Estimated by a model fitted to DFT

formula  symmetry  system  theory  result
α-Al2O3  R-3c  substitutional B on the Al site as a nearest neighbour of the Te_O substitutional defect  ML-predicted HSE06  binding energy (positive if they attract) (B_Al(0) + Te_O(+2) → B_Al–Te_O(+2)) 2.07 eV
wurtzite BeO  -  1NN complex of a single Ag atom replacing Be with Re at a site normally held by Be  ML-HSE06  binding energy for all-neutral constituents 4.62 eV
monoclinic ZrO2  P21/c  Lu_Zr-Ta_Zr pair  ML-predicted HSE06  complex binding energy, Lu_Zr(-1) + Ta_Zr(0) → Lu_Zr–Ta_Zr(-1) 0.06 eV
4H-SiC  -  complex of a single Mg atom replacing Si and B substituting for Si at nearest-neighbour separation  ML-HSE06  binding energy associated with B_Si(0) + Mg_Si(+1) → B_Si–Mg_Si(+1) 0.71 eV
tetragonal GeO2  -  Ga_Ge substitutional defect immediately neighbouring an interstitial Fe atom  estimated HSE06  binding energy with pair and constituents neutral 3.86 eV
monoclinic HfO2  P21/c  Br on O's site next to interstitial K  surrogate HSE06  complex binding energy, Br_O(+1) + K_i(+1) → Br_O–K_i(+2) -0.02 eV
HfZrO4  Pc  F atom at an interstitial site beside a V_Hf vacancy, an ordered alloy  ML-predicted HSE06  binding energy of the complex formed via v_Hf(0) + F_i(-1) → v_Hf–F_i(-1) 2.03 eV
SiGe, ordered as zinc blende (the real alloy is random)  -  first-neighbour pair formed by a single O interstitial and N substituting for Si  ML-HSE06  binding energy (positive if they attract) (N_Si(-1) + O_i(0) → N_Si–O_i(-1)) 0.79 eV
bulk hexagonal BN  -  Be_B-Sn_B pair  estimated HSE06  binding energy associated with Be_B(-1) + Sn_B(+1) → Be_B–Sn_B(0) 1.16 eV
diamond cubic Si  Fd-3m  Si_i defect immediately neighbouring an interstitial Fe atom  surrogate HSE06  energy lowering upon pairing, Fe_i(0) + Si_i(0) → Fe_i–Si_i(0) 1.55 eV
β-Si3N4  -  one C atom in place of a host Si atom and one C atom in place of a host Si atom side by side  surrogate HSE06  complex binding energy for total charge -4 0.35 eV
InGaZnO4  P2/m  nearest-neighbour pair of a vacant Ga site and interstitial K, an ordered alloy  surrogate HSE06  binding energy of the +1 complex 1 eV
zinc-blende ZnSe  F-43m  Sn substituting for Zn directly beside the C-on-Se substitution  ML-estimated HSE06  binding energy (positive if they attract) (between neutral defects) 3.9 eV
tetragonal SrTiO3  -  nearest-neighbor pair of Li at a Ti site and F at an O site  ML-estimated HSE06  binding energy in the neutral charge state 3.48 eV
beta-Ga2O3  -  Sn_Ga substitutional defect paired with As at a site normally held by Ga at nearest-neighbour distance  surrogate HSE06  binding energy (positive if they attract) (As_Ga(+2) + Sn_Ga(+1) → As_Ga–Sn_Ga(+3)) -0.67 eV
CuAu-I ordered InGaAs2  P-4m2  complex of P replacing an In atom and a Si_As substitution, an ordered alloy  ML-HSE06  binding energy (Fermi level at the conduction band's bottom) 0.83 eV
α-quartz SiO2  -  interstitial F next to interstitial Fe  surrogate HSE06  binding energy (positive if they attract) (F_i(-1) + Fe_i(+1) → F_i–Fe_i(0)) 1.57 eV
zinc-blende CdTe  -  I on Te's site next to N on Te's site  ML-predicted HSE06  binding energy associated with I_Te(+1) + N_Te(-1) → I_Te–N_Te(0) 0.38 eV
zinc-blende ZnS  F-43m  Cl_S-Sb_Zn complex  ML-HSE06  binding energy (positive if they attract) (Cl_S(+1) + Sb_Zn(+1) → Cl_S–Sb_Zn(+2)) -0.33 eV
B3 AlAs  -  single Ag atom replacing Al next to a vacant Al site  ML-estimated HSE06  binding energy associated with Ag_Al(-2) + v_Al(-2) → Ag_Al–v_Al(-4) -0.69 eV
zinc-blende GaAs  F-43m  Al on Ga's site next to C on Ga's site  ML-HSE06  binding energy (positive if they attract) (between neutral defects) 0.05 eV
bixbyite In2O3  Ia-3  nitrogen in place of one oxygen atom paired with substitutional nickel on the indium sublattice  ML-HSE06  binding energy for N_O(0) + Ni_In(-1) → N_O–Ni_In(-1) 0.36 eV
B1 MgO  -  K on Mg's site next to Y on Mg's site  estimated HSE06  fixed-charge binding energy (q = +2) -0.25 eV
hexagonal La2O3  -  Al at a La site next to a Cd atom occupying a La site  estimated HSE06  fixed-charge binding energy (q = -1) 0.25 eV